Estimates, from a fitted model

# ML-estimated thermal conductivity κ [W/m·K]; ML-estimated highest optical mode frequency [cm⁻¹]; ML-estimated isotropic shear modulus [gigapascals]
NaTl2Fe4S6 | 1.60 420 15.0
Ba2TiBi2 | 0.90 216 17.1
P2CoTb6 | 1.85 243 39.2
Mg0.6Zn0.4O | 6.8 589 99
Fe4Sn11(AsCl4)4 | 0.88 284 16.8
Ho2Ag6Ru3 | 25.2 232 42.5
Cs3Bi2Br3I6 | 0.201 170 6.8
CsLuO2 | 2.19 492 47.4
MnGePAs | 5.7 379 31.5
Ni0.0388Mn0.9312Fe0.02Mg0.005CO3 | 4.56 1456 46.4
IF | 1.21 415 7.2
Nb0.85P0.15AlO4 | 2.39 1029 76
V2Ru (Fddd) | 43.7 316 108
cesium tantalate (CsTaO3) | 3.24 640 40.2
Pd2Sn | 27.3 198 32.0
TlSe3 | 0.59 247 9.4
Zn0.71Be0.29Se | 5.2 493 33.8
Cu3SeO3Cl | 0.87 677 14.7
thallium manganese chloride (TlMnCl3) | 0.77 237 14.4
AgBaN (P63/mmc) | 2.01 505 25.2
Tb4Si3O12 | 3.15 990 66
Na3TiAg3O5 | 1.10 672 25.6
CuIn1.39Sn0.61S4 | 1.49 355 26.9
Ca4Bi2Ir3O13 | 2.25 687 51